- AlSi$_{6}$ (C2/c): ML-r²SCAN room-temperature resistivity 31 μΩ·cm
- Ru2AlSn (Pmna): ML-r²SCAN room-temperature resistivity 5 μΩ·cm